Compound	Symmetry	Method	Refractive index at 589 nm
Ga2 Ge1 Se3 Zn2	P-1	ML-r2SCAN+rVV10 shifted to the HSE06 gap	3.37
Ba2Se3Te	P1	ML-r2SCAN+rVV10 shifted to the HSE06 gap	3.08
Mn4 O8 Sr1	R-3m	ML-r2SCAN+U shifted to the HSE06 gap	2.31
As2 Cd2 Cs1 Rb1	P2/m	ML-r2SCAN+rVV10 shifted to the HSE06 gap	3.24
Fr1 Mg4 Sb3	P4/mmm	ML-r2SCAN+rVV10 shifted to the HSE06 gap	3.33
Br2 Cl1 La1	P21/m	ML-r2SCAN+rVV10 shifted to the HSE06 gap	2.01
strontium hexaaluminate (SrAl12O19)	-	ML-r2SCAN+rVV10 shifted to the HSE06 gap	1.74
B1 Mn1 O8 P2	P-3	ML-r2SCAN+U shifted to the HSE06 gap	1.92